Approximate values from a learned model for possibly hypothetical materials (not calculations).

formula	space group	method	result
MnNbNiIrAu	P4$_{2}$/nnm	ML-r2SCAN	reflectance (650 nm) 59.0 %
Ba$_{9}$Sr$_{3}$Pd$_{4}$O$_{4}$	Pnma	ML-r2SCAN	reflectance (550 nm) 29.7 %
Ti$_{4}$Mn$_{2}$NiPb$_{2}$O$_{3}$	P3m1	ML-r2SCAN	permittivity at 633 nm (ε1) 5.3
AgGe$_{2}$O$_{2}$(PO$_{4}$)	C2/c	ML-r2SCAN shifted to the HSE06 gap	onset of direct absorption at 10 per μm 5.47 eV